ML estimates for materials that may not exist (not simulated directly):

Within ML-DFT (r2SCAN), zinc on AlGaAs2(110) is found to have an interfacial energy per unit area (γ_int) of 0.70 J/m2. Within ML-DFT (r2SCAN), YPd3 on 4H-SiC(000-1) is found to have an interfacial energy per unit area (γ_int) of 1.23 J/m2. Within ML-DFT (r2SCAN), Ti3Au on 4H-SiC(000-1) is found to have an interfacial energy per unit area (γ_int) of 1.23 J/m2. V3Ir on AlGaSb2(001) was studied in ML-DFT (r2SCAN), where its interfacial energy per unit area (γ_int) equals 1.17 J/m2.